the interface between a-Tb₂O₃ and InSb was studied in ML-r²SCAN with hybrid band edges (remark: a learned potential made the glass; this method failed a lab check; 4f levels left out), where its electron barrier height equals 2.80 eV. the interface between a-Dy₀.₇Ca₀.₃O₁.₃₅ and Si was studied in ML-r²SCAN with hybrid band edges (remark: a learned potential made the glass; this method failed a lab check; 4f levels left out), where its electron barrier height equals 1.41 eV. the interface between a-Hf₀.₇Zr₀.₃O₁.₄₅N₀.₃₆ and ML MoS₂ was studied in ML-r²SCAN with hybrid band edges (remark: a learned potential made the glass; this method failed a lab check), where its electron barrier height equals 1.86 eV. Within ML-r²SCAN with hybrid band edges, the interface between a-Zn₀.₈Yb₀.₂O₁.₁ and SiGe (remark: a learned potential made the glass; this method failed a lab check) is found to have an electron barrier height of -0.02 eV. Within ML-r²SCAN with hybrid band edges, the interface between a-Yb₂O₃ and ML MoS₂ (remark: a learned potential made the glass; this method failed a lab check) is found to have an electron barrier height of 2.93 eV. Within ML-r²SCAN with hybrid band edges, the interface between a-Si₃Y₄ and ML WS₂ (remark: a learned potential made the glass; this method failed a lab check) is found to have an electron barrier height of 1.79 eV. Within ML-r²SCAN with hybrid band edges, the interface between a-Zn₀.₉Si₀.₁O₁.₁ and InGaAs₂ (remark: a learned potential made the glass; this method failed a lab check) is found to have an electron barrier height of 0.68 eV. Within ML-r²SCAN with hybrid band edges, amorphous Sc1O1.09N0.27 on GaN (remark: a learned potential made the glass; this method failed a lab check) is found to have an electron barrier height of 1.25 eV. the interface between a-GaO₁.₂₉Si₀.₁₄ and Si was studied in ML-r²SCAN with hybrid band edges (remark: a learned potential made the glass; this method failed a lab check), where its electron barrier height equals -0.36 eV. Within ML-r²SCAN with hybrid band edges, the interface between a-Al₀.₅Hf₀.₅O₁.₀₇N₀.₄₆ and GaN (remark: a learned potential made the glass; this method failed a lab check) is found to have an electron barrier height of 1.51 eV. Within ML-r²SCAN with hybrid band edges, the interface between a-Pr₀.₉Si₀.₁O₁.₁ and ML WS₂ (remark: a learned potential made the glass; this method failed a lab check; 4f levels left out) is found to have an electron barrier height of 3.02 eV. amorphous Ti0.6B0.4O1.31N0.33 on 4H-SiC was studied in ML-r²SCAN with hybrid band edges (remark: a learned potential made the glass; this method failed a lab check), where its electron barrier height equals -0.20 eV. the interface between a-AlGaO₃ and InGaSb₂ was studied in ML-r²SCAN with hybrid band edges (remark: a learned potential made the glass; this method failed a lab check), where its electron barrier height equals 1.69 eV. the interface between a-Lu₀.₆Hf₀.₄O₁.₇ and Si₃Ge was studied in ML-r²SCAN with hybrid band edges (remark: a learned potential made the glass; this method failed a lab check), where its electron barrier height equals 2.03 eV. the interface between a-Ta₀.₈Si₀.₂O₂.₀₆N₀.₂₃ and InGaAs₂ was studied in ML-r²SCAN with hybrid band edges (remark: a learned potential made the glass; this method failed a lab check), where its electron barrier height equals 2.00 eV. Within ML-r²SCAN with hybrid band edges, the interface between a-Zr₀.₆Al₀.₄O₁.₈ and InGaAs₂ (remark: a learned potential made the glass; this method failed a lab check) is found to have an electron barrier height of 2.68 eV. the interface between a-Tb₀.₉Ta₀.₁O₁.₆ and GaN was studied in ML-r²SCAN with hybrid band edges (remark: a learned potential made the glass; this method failed a lab check; 4f levels left out), where its electron barrier height equals 1.45 eV. Within ML-r²SCAN with hybrid band edges, amorphous Nb0.7Hf0.3O2.35 on Ge7Sn (remark: a learned potential made the glass; this method failed a lab check) is found to have an electron barrier height of 1.67 eV. Within ML-r²SCAN with hybrid band edges, the interface between a-GeO₂ and ML MoTe₂ (remark: a learned potential made the glass; this method failed a lab check) is found to have an electron barrier height of 0.13 eV. Within ML-r²SCAN with hybrid band edges, amorphous Mg0.8Ga0.2O1.1 on 4H-SiC (remark: a learned potential made the glass; this method failed a lab check) is found to have an electron barrier height of -0.40 eV. the interface between a-Al₀.₈Ge₀.₂O₁.₄ and ML WSe₂ was studied in ML-r²SCAN with hybrid band edges (remark: a learned potential made the glass; this method failed a lab check), where its electron barrier height equals 0.85 eV. Within ML-r²SCAN with hybrid band edges, amorphous Ta0.8Nb0.2O1.52N0.65 on GaN (remark: a learned potential made the glass; this method failed a lab check) is found to have an electron barrier height of 0.44 eV. amorphous Be1O0.61N0.26 on GaN was studied in ML-r²SCAN with hybrid band edges (remark: a learned potential made the glass; this method failed a lab check), where its electron barrier height equals 2.68 eV. Within ML-r²SCAN with hybrid band edges, amorphous Ba0.8Ga0.2O1.1 on GaN (remark: a learned potential made the glass; this method failed a lab check) is found to have an electron barrier height of 1.01 eV.